Values estimated by a neural network for real and hypothetical materials (not calculations):

## CsCl (space group Fm-3m)
ML-r²SCAN and r²SCAN+rVV10 results
electronic permittivity: 2.4

## MnMgSm2O6 (space group P21/c)
ML-r²SCAN+U and HSE06 results
electronic permittivity: 4.6

## Ga3FeO6 (space group Ia-3)
ML-r²SCAN+U and PBEsol+U results
electronic permittivity: 5.3

## KBe2BO3F2 (space group R-3c)
ML-r2SCAN results
electronic permittivity: 2.1

## GaRbCl4 (space group Pnma)
ML-r²SCAN and r²SCAN+rVV10 results
electronic permittivity: 2.5

## NaHI2 (space group R-3m)
ML-r²SCANh results
electronic permittivity: 3.0

## YLaSe3 (space group Cmcm)
ML-r²SCAN and r²SCAN+rVV10 results
electronic permittivity: 7.5

## GaMg2BiO6 (space group R3)
ML-r2SCAN results
electronic permittivity: 4.5